Values estimated by a neural network for possibly hypothetical materials:

TlCsSbF5 (space group Cmcm), V(F) center by ML-DD-RSH-CAM (remark: further charges may be stable) => transition level above valence band (+1/0) 4.8 eV
W2AlKO8 (space group R-3m), K(i) center by ML-r²SCAN with HSE06 band edges (remark: further charges may be stable) => transition level above valence band (+1/0) 4.8 eV
CoBa2N2 (space group I4/mmm), Ba(Co) center by ML-HSE06 (remark: further charges may be stable) => transition level above valence band (+1/0) 0.9 eV
ZrSr2O4 (space group Cmce), Sr(i) center by ML-r²SCAN with HSE06 band edges (remark: further charges may be stable) => transition level above valence band (+1/0) 5.0 eV
Sc2S3 (space group C2/m), Al(Sc) center by ML-r²SCAN with HSE06 band edges (remark: further charges may be stable) => transition level above valence band (+1/0) 0.0 eV
Mg2TeSe (space group Cm), F(Te) center by ML-r²SCAN+rVV10 with HSE06 band edges (remark: further charges may be stable) => transition level above valence band (+1/0) 2.4 eV
Y2Sr9O12 (space group Cmmm), Zr(Y) center by ML-r²SCAN with HSE06 band edges (remark: further charges may be stable) => transition level above valence band (+1/0) 4.7 eV
Mg4TeSe2S (space group Pmn2_1), V(Mg) center by ML-r²SCAN with HSE06 band edges (remark: further charges may be stable) => transition level above valence band (+1/0) 0.7 eV
Zn3Si2GeS4 (space group Cm), Si vacancy by ML-r²SCAN with HSE06 band edges (remark: further charges may be stable) => transition level above valence band (+1/0) 0.2 eV
GaN (space group P63mc), Mg on Ga's site by ML-HSE06 (remark: further charges may be stable) => transition level above valence band (+1/0) 0.0 eV
Li4TaNb3O12 (space group R3), W on Nb's site by ML-HSE06 (remark: further charges may be stable) => transition level above valence band (+1/0) 4.2 eV
alumotantite (TaAlO4), Al-site vanadium by ML-r²SCAN with HSE06 band edges (remark: further charges may be stable) => transition level above valence band (+1/0) 2.8 eV
Cs2EuMgSb2 (space group P-4m2), Sb vacancy by ML-HSE06 (remark: further charges may be stable) => transition level above valence band (+1/0) 1.0 eV
Ba3(AsO4)2 (space group R-3m), W on As's site by ML-r²SCAN with HSE06 band edges (remark: further charges may be stable) => transition level above valence band (+1/0) 4.8 eV
CeNa2S3 (space group C2/m), Ce(i) center by ML-HSE06 (remark: further charges may be stable) => transition level above valence band (+1/0) 2.3 eV
Cu2SrGeS4 (space group P3_121), Ge(Cu) center by ML-HSE06 (remark: further charges may be stable) => transition level above valence band (+1/0) 1.6 eV
MgSiAsP (space group I212121), P vacancy by ML-r²SCAN with HSE06 band edges (remark: further charges may be stable) => transition level above valence band (+1/0) 0.9 eV
In6TeO12 (space group R-3), Sn(Te) center by ML-DD-RSH-CAM (remark: further charges may be stable) => transition level above valence band (+1/0) 1.4 eV
GaSb (space group F-43m), Sb(Ga) center by ML-r2SCAN (remark: further charges may be stable) => transition level above valence band (+1/0) 0.7 eV
InCdPSe (space group R3m), Cr(In) center by ML-HSE06 (remark: further charges may be stable) => transition level above valence band (+1/0) 0.2 eV
C14H15N3S (space group P-1), V(C) center by ML-r²SCAN with HSE06 band edges (remark: further charges may be stable) => transition level above valence band (+1/0) 0.1 eV
Co2CaO4 (space group Pnma), Cl(O) center by ML-r²SCAN with HSE06 band edges (remark: further charges may be stable) => transition level above valence band (+1/0) 2.4 eV
Ga3AlP4 (space group I-42m), Mn on Ga's site by ML-HSE06 (remark: further charges may be stable) => transition level above valence band (+1/0) 0.0 eV
BaMg3O4 (space group Pmmm), V(O) center by ML-HSE06 (remark: further charges may be stable) => transition level above valence band (+1/0) 3.4 eV